Machine-learning estimates for known or invented materials.

Formula, Space group, Method, Total (electronic + ionic) dielectric constant
SrY2O4, Pnma, ML-r²SCANh, 18.3
tetragonal TmAgS2, I41md, ML-r²SCAN and r²SCAN+rVV10, 18.8
rhombohedral FeAl(GaO3)2, R-3, "ML-r²SCAN+U, with HSE06's ε∞", 15.2
monoclinic Ra2Ca(BO3)2, C2/m, ML-r2SCAN meta-GGA, 12.0
rhombohedral SrLa2Mg2O6, R-3, ML-r²SCAN and HSE06, 24.9
orthorhombic AgBF4, Cmcm, ML-r2SCAN meta-GGA, 5.55
monoclinic Co2Nb2O7, C2/m, ML-r2SCAN meta-GGA, 15.2
cubic CuAlCr4Se8, F-43m, ML-r²SCAN and HSE06, 11.3